U3Mn3Sn4 in I-43d by ML-DFT-r2SCAN => permittivity at 633 nm (ε1) 3.8
Sc18Sn6PdRh2 in R-3m by ML-DFT-r2SCAN => states at Fermi level with spin-orbit coupling 0.69 per eV per atom
Sr2MnV8RhO20 in P2_1/c by ML-r²SCAN+U => elastic constant (C13) 63 GPa
ZrScMnPdF11 in P-1 by ML-DFT-r2SCAN => Debye temperature 327 K
Zr3MgPt2ZnIr2 in P4/mmm by ML-DFT-r2SCAN => unscreened plasma energy of free electrons 3.85 eV
Sb2N3Se in P-6m2 by ML-r²SCAN+rVV10 => elastic constant (C12) 41 GPa
ZrRuAu2 in P4/mmm by ML-DFT-r2SCAN => vibrational free energy (100 K) 18.6 meV/atom
Ba2Cu4SnSb3 in P-4m2 by ML-DFT-r2SCAN => Young's modulus 77 GPa
CaN2O2(OH)4 in C2/c by ML-DFT-r2SCAN => elastic constant (C11) 57 GPa
Hf2Pd9Ag in P4/mmm by ML-DFT-r2SCAN => longitudinal sound speed 4.62 km/s
CrCoIn2 in I4/mmm by ML-DFT-r2SCAN => mean field temperature 984 K
AgSe2 in Pa-3 by ML-DFT-r2SCAN => vibrational free energy (600 K) -227 meV/atom